{"compound": "barium calcium silicide BaCaSi", "space_group": "Pnma, orthorhombic", "method": "ML-DFT (r2SCAN)", "zero-point energy (ZPE) [meV/atom]": 25.4}
{"compound": "ZnAlSbS", "space_group": "R3m, rhombohedral", "method": "ML-r2SCAN+rVV10", "zero-point energy (ZPE) [meV/atom]": 37.2}
{"compound": "ordered Zn1.5Cd0.5GeSe4", "space_group": "P4122, tetragonal", "method": "ML-DFT (r2SCAN)", "zero-point energy (ZPE) [meV/atom]": 27.2}
{"compound": "potassium stannate (K2SnO3)", "space_group": "Pnma, orthorhombic", "method": "ML-DFT (r2SCAN)", "zero-point energy (ZPE) [meV/atom]": 49.5}
{"compound": "sodium erbium selenide NaErSe2", "space_group": "R-3m, rhombohedral", "method": "ML-DFT (r2SCAN)", "zero-point energy (ZPE) [meV/atom]": 24.3}
{"compound": "barium gadolinium gallium sulfide Ba3GdGaS6", "space_group": "R-3c, rhombohedral", "method": "ML-r2SCAN+rVV10", "zero-point energy (ZPE) [meV/atom]": 30.3}
{"compound": "ordered Ba0.75Ca2.25AlO4F", "space_group": "P422, tetragonal", "method": "ML-DFT (r2SCAN)", "zero-point energy (ZPE) [meV/atom]": 60.7}
{"compound": "silver cadmium gallium telluride AgCd2GaTe4", "space_group": "I-42m, tetragonal", "method": "ML-r2SCAN+rVV10", "zero-point energy (ZPE) [meV/atom]": 20.2}
{"compound": "Hf3Cd3NiHg3S12", "space_group": "I-42d", "method": "ML-DFT (r2SCAN)", "zero-point energy (ZPE) [meV/atom]": 33.3}
{"compound": "Rb2LiPO4", "space_group": "Cmc21, orthorhombic", "method": "ML-DFT (r2SCAN)", "zero-point energy (ZPE) [meV/atom]": 72.7}
{"compound": "Ge5Br12", "space_group": "P21/c", "method": "ML-r2SCAN+rVV10", "zero-point energy (ZPE) [meV/atom]": 19.7}
{"compound": "Ca2CuGaO6", "space_group": "P21/c", "method": "ML-DFT (r2SCAN)", "zero-point energy (ZPE) [meV/atom]": 64.4}
{"compound": "K3ZrZnCoO6", "space_group": "P2/c, monoclinic", "method": "ML-r2SCAN+U", "zero-point energy (ZPE) [meV/atom]": 55.0}
{"compound": "La-Ru-Pd compound LaRu2Pd2", "space_group": "I4/mmm, tetragonal", "method": "ML-DFT (r2SCAN)", "zero-point energy (ZPE) [meV/atom]": 23.9}
{"compound": "BaZn16Se3S14", "space_group": "I-4m2", "method": "ML-DFT (r2SCAN)", "zero-point energy (ZPE) [meV/atom]": 35.7}
{"compound": "Zn2Pb2ClF3", "space_group": "R-3m", "method": "ML-DFT (r2SCAN)", "zero-point energy (ZPE) [meV/atom]": 28.0}